This document contains no calculations or measurements, only machine-learned estimates of what each named method would give. Some random noise has been added.

The ML-estimated HSE06 functional places the total complex binding energy (summed formation energies of the neutral constituents minus that of the neutral cluster) for a complex of one vacancy and two Mg and two As on adjoining lattice sites in silicon at about 7.2 eV.
Within the ML-estimated HSE06 approximation, the neutral-state binding energy for the P_Ge substitutional defect as a nearest neighbour of Te occupying one Ge site in germanium takes the value about 0.85 eV.
Property: neutral-pair binding energy (positive when the pair is more stable than its separate neutral parts); system: SiGe with the Ta-on-Si substitution sitting right next to a single vanadium interstitial; ML-estimated HSE06 value: 2.2 eV.
In this work, the binding energy for one Au atom in an interstitial position and the Pd_Ge substitutional defect side by side in SiGe (remark: all defects neutral) at the ML-estimated HSE06 level is about 2.10 eV.
For the stepwise interstitial binding energy of a vacancy whose nearest neighbours include two Sn in Si with one Au atom in an interstitial position attached (remark: all defects neutral), ML-estimated HSE06 yields 4.6 eV.
With the ML-estimated HSE06 functional, the pair binding energy (neutral charge states, negative if unbound) for germanium with one vanadium atom in place of a host Ge atom sitting right next to Al on a host lattice site works out to 0.0 eV.
The short answer is that the ML-estimated HSE06 attachment energy (one extra neutral interstitial joining a neutral cluster, positive if bound) for the defect in Ge made by adding a single H interstitial to a vacant site bordered by one N in substitutional positions is 2.72 eV.
Estimated neutral-pair binding energy (positive when the pair is more stable than its separate neutral parts) for one Hf atom in an interstitial position and the Nb_Ge substitutional defect side by side in SiGe, ordered as zinc blende (the real alloy is random) (ML-estimated HSE06): 1.67 eV.
For the total vacancy-dopant binding energy for the SnSbV cluster in silicon (remark: all defects neutral), the ML-estimated HSE06 value is about 2.9 eV.
Entry for silicon with a single Hf interstitial sitting right next to Ta on a host lattice site: ML-estimated HSE06 pairing energy (isolated neutral defects minus neutral pair, positive if bound) = about 1.63 eV.
The value we adopt for the ML-estimated HSE06 binding energy (cost of moving the two defects far apart, all species neutral) of the Co interstitial and one Sr atom in place of a host Si atom on neighbouring sites in SiGe, ordered as zinc blende (the real alloy is random) is 1.85 eV.
Note on interstitial S attached to the Al4V cluster in Si (remark: all defects neutral): stepwise interstitial binding energy with ML-estimated HSE06 is 6.12 eV.
For reference, the ML-estimated HSE06 neutral binding energy (referenced to the two isolated neutral defects, positive if pairing is favoured) for an extra Ti atom between lattice sites adjacent to Ni substituting for Si in silicon is 1.88 eV.
Note that the ML-estimated HSE06 neutral-state binding energy for a defect pair in SiGe (F-43m) with Ag at a site normally held by Si next to an extra Zn atom between lattice sites is about 2.0 eV.
Going by ML-estimated HSE06, the interstitial-to-cluster binding energy for germanium containing Fe at an interstitial site attached to the dopant-decorated vacancy Te4V (remark: all defects neutral) should be 1.55 eV.
For Sb substituting for Ge next to an interstitial Ag atom in germanium (remark: all defects neutral), the pair binding energy at the ML-estimated HSE06 level of theory is about 0.1 eV.
